Machine-learning estimates, not calculations

ML-predicted r2SCAN gives Zn-site Mg with an adjacent Zn vacancy [-2] in ZnTe (zinc-blende) a migration energy of 1.27 eV. estimated HSE06 predicts that the Si_In-Cu_i pair in zinc-blende InP has a binding energy (positive if they attract) (between neutral defects) of -0.26 eV. ML-HSE06 predicts that a nearest-neighbor pair of Y replacing an Al atom and an As_N substitution in wurtzite AlN has a binding energy of the +2 complex of 0.56 eV. ML-estimated HSE06 predicts that Cd in place of one In atom paired with substitutional Te on the O sublattice in bixbyite In2O3 (remark: shallow levels aren't counted) has a transition level above valence band (+5/+3) of 0.97 eV. surrogate HSE06 gives a complex of a Be_i interstitial and a Mn atom at an interstitial site in diamond cubic Si (space group Fd-3m) (remark: shallow levels aren't counted) a transition level above valence band (+2/+1) of 0.13 eV. surrogate HSE06 predicts that a nearest-neighbor pair of Si at a B site and a Nb atom occupying a B site in cubic BN has a Fermi-level-dependent binding energy at the valence band's top of -1.37 eV. ML-estimated HSE06 predicts that a nearest-neighbor pair of N on the O site and a C_Sc substitution in cubic Sc2O3 (space group Ia-3) (remark: shallow levels aren't counted) has a transition level for -2/-4 relative to the VBM of 5.33 eV. ML-estimated HSE06 predicts that the Lu_Zr-Cr_i complex in HfZrO4 (space group Pc) (an ordered alloy) has a binding energy at E_F = the conduction band's bottom of -0.09 eV. estimated HSE06 gives the +1 state of interstitial H atoms in zinc-blende BAs a migration enthalpy of 0.61 eV. ML-predicted HSE06 predicts that P interstitial in charge state +1 in GaN (wurtzite) has a migration barrier of 1.33 eV. surrogate HSE06 predicts that the Ga_Zn-Re_Zn pair in zincite (ZnO) has a binding energy of the neutral pair of -0.48 eV. ML-estimated HSE06 predicts that Hf hopping via vacancies in BeO (space group P63mc) (wurtzite, on Be's site, paired with a vacancy of Be, charge 0) has a migration barrier of 2.51 eV. ML-HSE06 gives P on Ca's site next to P on Ca's site in CaF2 (space group Fm-3m) a pair binding energy for a Fermi level at mid-gap of 1.52 eV. ML-HSE06 gives a single Sc atom replacing Ga in the first coordination shell of Ca on the Ga sublattice in InGaZnO4 (space group P2/m) (an ordered alloy) a fixed-charge binding energy for Ca_Ga(+1) + Sc_Ga(0) → Ca_Ga–Sc_Ga(+1) of 0.12 eV. ML-predicted HSE06 gives a complex of one B atom in place of a host Ga atom and Mo substituting for Ga at nearest-neighbour separation in zinc-blende GaAs a E_B (neutral) of 0.07 eV. estimated HSE06 gives Br at a N site paired with substitutional Zr on the Si sublattice in beta-Si3N4 (space group P63/m) a binding energy with the Fermi level at the conduction band's bottom of 0.17 eV. estimated HSE06 predicts that the nearest-neighbour pair of the H interstitial and P occupying one O site in rock-salt MgO has a stabilization energy of the pair in P_O(0) + H_i(+1) → P_O–H_i(+1) of 1.03 eV. surrogate HSE06 predicts that the first-neighbour pair formed by one As atom in place of a host O atom and a single B atom replacing Hf in polar orthorhombic HfO2 has a binding energy (positive if they attract) (between neutral defects) of 3.85 eV. ML-estimated HSE06 predicts that vacancy-assisted Sc on Zn sites (with V_Zn) with charge -1 in zinc-blende ZnS has a long-range migration barrier of 1.45 eV. ML-predicted HSE06 gives the C_As substitutional defect next to the Mg_Al substitutional defect in zinc-blende AlAs a binding energy (positive if they attract) (C_As(-1) + Mg_Al(-1) + h⁺ → C_As–Mg_Al(-1)) of -0.05 eV. ML-estimated HSE06 gives Sc substituting for W beside a N atom occupying a S site in 2H-WS2 (space group P63/mmc) (remark: shallow levels aren't counted) an energy of the 0/-1 transition above the valence band top of 0.23 eV. estimated HSE06 predicts that a N atom occupying an O site paired with a Si atom occupying a Sn site in cassiterite (SnO2) has a binding energy (positive if they attract) (N_O(+4) + Si_Sn(+1) → N_O–Si_Sn(+5)) of 1.61 eV. ML-predicted HSE06 predicts that lithium hopping via vacancies in Y2O3 (space group Ia-3) (bixbyite, on Y's site, paired with a vacancy of Y, charge -5) has a migration barrier of 1.89 eV. ML-HSE06 gives I on the O sublattice immediately neighbouring an extra Fe atom between lattice sites in beta-Ga2O3 an equilibrium binding energy at the conduction band's bottom of 0.12 eV.